Machine-learning estimates, not calculations

Formula & System & Functional & Remark & Result \\
\hline
h-BN & pair made of a substitutional gallium impurity at the nitrogen site and a substitutional carbon impurity at the nitrogen site & ML-predicted HSE06 & shallow levels aren't counted & charge-state transition level (2+/+) under the CBM 4.68 eV \\
α-quartz GeO$_2$ & pair made of a substitutional tellurium impurity at the oxygen site and a substitutional silicon impurity at the germanium site & surrogate HSE06 & shallow levels aren't counted & charge-state transition level (2+/+) under the CBM 4.13 eV \\
sapphire (Al$_2$O$_3$) & pair made of a substitutional selenium impurity at the oxygen site and a substitutional lithium impurity at the aluminum site & estimated HSE06 & shallow levels aren't counted & charge-state transition level (0/−) under the CBM 5.61 eV \\
As1 Ga1 & pair made of a substitutional magnesium impurity at the gallium site and a substitutional silver impurity at the gallium site & ML-estimated HSE06 & shallow levels aren't counted & charge-state transition level (−/2−) under the CBM 0.88 eV \\